Within ML-r2SCAN, Sc₆Ta₂Mg in P6̄m2, No. 187 is found to have a rms Fermi velocity of 2.14 ×10⁵ m/s.
C₁₂H₈N₂O₄S in C2/c, No. 15 was studied in ML-r2SCAN+rVV10, where its distance to the next conduction band equals 0.01 eV.
Cs₄TeO₅ in I4, No. 79 was studied in ML-r2SCAN+rVV10 shifted to the HSE06 gap, where its refractive index at 589 nm (across c) equals 1.80.
Ca₃YN₃ in P6₃/m, No. 176 was studied in ML-r2SCAN shifted to the HSE06 gap, where its refractive index at 589 nm equals 2.80.
TmCuSc₅O₁₀ in Ibam, No. 72 was studied in ML-r2SCAN (remark: 4f moments left out), where its log moment slope with log volume equals 0.02.
Within ML-r2SCAN+rVV10, the Sb(0001)–ruthenium diboride-type OsB₂(110) interface is found to have a spacing of 2.22 Å.
Chlorine on the oxygen site (Cl_O) in InAlO₃ in P6₃/mmc, No. 194 was studied in ML-HSE06 (remark: further charges may be stable), where its transition level below conduction band (+1/0) equals 0.01 eV.
Ce₃Zn₄Ga₃Si₃Pd₂ in P4/nmm, No. 129 was studied in ML-r2SCAN, where its spin polarisation at Fermi level equals 21 %.
Within ML-r2SCAN, Ba₃SrY in Cmcm, No. 63 is found to have a width of hyperbolic range of 0.000 eV.
YZrN in P6̄m2, No. 187 was studied in ML-r2SCAN, where its elastic constant (C13) equals 47 GPa.
Ba₇Pd(ScO₃)₆ in R3̄, No. 148 was studied in ML-r2SCAN, where its mean phonon frequency equals 294 cm-1.
Within ML-HSE06 + spin-orbit coupling, an In₀.₁₈₇₅Al₀.₈₁₂₅As₀.₆₈₇₅Sb₀.₃₁₂₅/InP₀.₅As₀.₅ heterostructure, coherently strained to (001)-oriented InP is found to have an estimated second layer's gap of 0.83 eV.
Within ML-r2SCAN, Nd2Fe4PdW in F-43m is found to have a formation energy with spin-orbit coupling of 0.10 eV/atom.
The (0 2 1) surface plane of Sc₄N in Cmmm, No. 65 was studied in ML-r2SCAN, where its tensile surface stress averaged over directions equals 0.75 N/m.
Ca₂Y₁₈ZnGa₄Ag₃ in P4̄m2, No. 115 was studied in ML-r2SCAN, where its interband ε2 (1 eV) equals 36.9.
Si13H20BrNO4 in P-1 was studied in ML-r2SCAN+rVV10 shifted to the HSE06 gap, where its efficiency of an ideal solar cell 0.5 μm thick by direct absorption equals 0.1 %.
Ta₄NiP in P4/nbm, No. 125 was studied in ML-r2SCAN, where its states at Fermi level equals 0.600 per eV per atom.
SnScS in P2₁/c, No. 14 was studied in ML-r2SCAN, where its cohesive energy with spin-orbit coupling equals 4.64 eV/atom.
Within ML-HSE06, AgCu₂O₂ in C2/c, No. 15 is found to have a refractive index of 2.50.
Sc2Pd4P3 in I-4m2 was studied in ML-r2SCAN, where its permittivity at 633 nm (ε2) equals 18.5.
In₂GeTe in I4̄2d, No. 122 was studied in ML-r2SCAN, where its r2SCAN gap without the coupling equals 0.22 eV.
La3(TeO6)(BO3) in P63 was studied in ML-r2SCAN, where its Debye temperature of the mean phonon frequency equals 750 K.
TaFeC in P4₂/mmc, No. 131 was studied in ML-PBEsol, where its size of the spin polarisation at Fermi level equals 0.0 %.
AgSn6 in R-3 was studied in ML-r2SCAN, where its interband ε2 (1.25 eV) equals 51.5.